Formula, Symmetry, System, Theory, Remark, Result
1L ZrSe2/Mg(0001), -, -, ML-r2SCAN+rVV10 with HSE06 band edges, this method failed a lab check, E_c − E_F at the interface 0.23 eV
Y3BO6, "Cmc21, orthorhombic", -, ML-r2SCAN, -, ε_s 13.1
LiCd2AlTe4, I-4, (105) surface, ML-r2SCAN, -, surface energy σ 0.36 J/m^2
Fe2RuMn3, "Pmma, orthorhombic", -, ML-r2SCAN, -, plasma frequency 2.78 eV
SnCdCu2Se4, "I-42m, tetragonal", "copper vacancy diffusion, ion charge: 1, path: the easiest", ML-r2SCAN on a learned potential's paths, -, migration energy 1.06 eV
melt-quenched amorphous ZrLaOx (Zr:La = 61:39), -, -, ML-r2SCAN with HSE06's shift, a learned potential made the glass; this method failed a lab check, estimated optical band gap E_g from the Tauc plot 5.20 eV
trigonal ZrS2(0001) covered by orthorhombic RuP2(010), -, -, ML-r2SCAN+rVV10 with HSE06 band edges, -, hole barrier from the film into the substrate 0.28 eV
HgAl2Se4, I-4, (100) surface, ML-r2SCAN+rVV10, -, surface energy σ 0.61 J/m^2
(100)-oriented Ag3AsSe4 surface, "Pmn21, orthorhombic", from the bulk band edges, ML-HSE06, -, ionisation energy 5.82 eV
Pt5AsSe3, "Pc, monoclinic", -, ML-r2SCAN, without LO-TO splitting, highest optical phonon frequency at Γ 270 1/cm
LiSnI3, Cmc21, -, ML-r2SCAN+rVV10, without LO-TO splitting, highest optical phonon frequency at Γ 283 1/cm
NbS on AlGaN2(10-10), -, -, ML-r2SCAN, -, interface energy 1.17 J/m^2
Rh2Cu3BaSb2O12, "P21/c, monoclinic", -, ML-r2SCAN+U, -, hole mass 5.1 mₑ
Mo4WTaSrY9O32, "P2, monoclinic", -, ML-PBEsol, -, rigidity modulus 55 GPa
U3TlO9, "P-62m, hexagonal", -, ML-HSE06, -, estimated bandgap energy 2.85 eV
film of V(110) on sinoite-structured Si2N2O(110), -, -, ML-r2SCAN+rVV10, this method failed a lab check, separation work 2.94 J/m^2
P in Al at 550 K, -, -, ML-r2SCAN, -, intergranular segregation free energy -0.59 eV
"melt-quenched amorphous Y-Al-O-N (cation ratio Y:Al = 58:42, N/(N+O) = 0.73)", -, -, ML-r2SCAN with HSE06's shift, a learned potential made the glass; this method failed a lab check, estimated optical band gap E_g from the Tauc plot 3.25 eV
Al2Ni3Mg3, "P4/mmm, tetragonal", -, "ML-r2SCAN, quasi-harmonic to first order", -, direction-averaged linear expansion coefficient α_L(300 K) computed with the r2SCAN functional 16.1 10⁻⁶/K
(100)-oriented Ti2O9P2 surface, "P-1, triclinic", -, ML-r2SCAN, -, surface energy σ 0.61 J/m^2
Rb2ZrCl8, P-3m1, -, ML-r2SCAN+rVV10, -, rigidity modulus 6.4 GPa
(111)-oriented Be6Cu20Si surface, "Fm-3m, cubic", -, ML-RPBE, -, ΔE_N (RPBE) 0.32 eV
(011)-oriented ZnMoO4·H2O surface, "C2/c, monoclinic", from the bulk band edges, ML-r2SCAN, -, ionisation energy 7.89 eV
melt-quenched amorphous silicon calcium oxide (Ca/(Si+Ca) = 0.22), -, -, ML-r2SCAN with HSE06's shift, a learned potential made the glass; this method failed a lab check, estimated optical band gap E_g from the Tauc plot 6.79 eV
Li2Sb2S3O, P-3m1, at 300 K, ML-r2SCAN, -, phonon thermal conductivity of the isotopically pure crystal 1.69 W m-1 K-1
Hf2SbMo2AsC2, "P-4m2, tetragonal", -, ML-r2SCAN, -, formation energy from the elements -0.49 eV/atom
Mg2SnGeP4, I-4, (103) surface, ML-r2SCAN, -, surface energy σ 0.89 J/m^2
Bi3Ga5O12, Ia-3d, Sn on Bi's site, ML-r2SCAN with HSE06 band edges, further charges may be stable, transition level ε(−/0) measured from the VBM 2.28 eV
NiScSi3, "Cmmm, orthorhombic", -, ML-r2SCAN+rVV10, -, bulk modulus B_0 137 GPa
"melt-quenched amorphous Si-Y-Ti-O-N (cation ratio Si:Y:Ti = 61:27:12, N/(N+O) = 0.28)", -, -, ML-r2SCAN with HSE06's shift, a learned potential made the glass; this method failed a lab check, estimated optical band gap E_g from the Tauc plot 3.74 eV
(201)-oriented ScK3Se3 surface, "P213, cubic", -, ML-r2SCAN+rVV10, -, ionisation energy 3.76 eV
Pt4Ir4Mo, "P42/mmc, tetragonal", -, ML-r2SCAN, -, formation energy from the elements -0.13 eV/atom